Wherever a method is named below, the value is a machine-learned estimate of what it would give, not a calculation or measurement. Some random noise has been added.

For the pair stabilization energy (energy saved by combining two neutral defects into a neutral complex) of the Sb_C substitutional defect and substitutional Re on the C site side by side in C (Fd-3m), ML-estimated HSE06 yields 3.2 eV.
The ML-estimated HSE06 pairwise binding energy for the Cu_Al substitutional defect adjacent to the La vacancy in rhombohedral LaAlO3 (remark: all defects neutral) is -0.4 eV.
System: a complex of F occupying one Se site and Sb at a site normally held by Mo at nearest-neighbour separation in monolayer MoSe2; functional: ML-estimated HSE06; binding energy (energy released when two neutral defects form a neutral pair): 2.54 eV.
Property: defect-defect binding energy; system: a defect pair in hexagonal La2O3 with the Pd-on-La substitution next to substitutional vanadium on the La site (remark: all defects neutral); ML-estimated HSE06 value: 0.6 eV.
For reference, the ML-estimated HSE06 binding energy (cost of moving the two defects far apart, all species neutral) for a defect pair in monoclinic ZrO2 with a single C atom replacing O next to Ca at a site normally held by Zr is about 2.28 eV.
The value we adopt for the ML-estimated HSE06 pair stabilization energy (energy saved by combining two neutral defects into a neutral complex) of Fe occupying one Zn site next to Mo substituting for Zn in zinc-blende ZnSe is 0.86 eV.
[ML-estimated HSE06] The neutral complex binding energy for one C atom in place of a host Mo atom adjacent to one C atom in place of a host Te atom in monolayer MoTe2 is 1.76 eV.
What does ML-estimated HSE06 give for the pair binding energy of Na occupying one Cu site immediately neighbouring the Si_O substitutional defect in cuprite Cu2O (remark: all defects neutral)? -0.8 eV.
ML-estimated HSE06 defect-defect binding energy for a vacancy on the Zr sublattice in the first coordination shell of substitutional Ag on the Zr site in ZrSiO4 (remark: all defects neutral): 1.4 eV.
Q: What is the ML-estimated HSE06 binding energy (separated minus paired, all defects neutral) for Mg at a site normally held by B and a single Cu interstitial on neighbouring sites in BN (P63/mmc)? A: 6.0 eV.
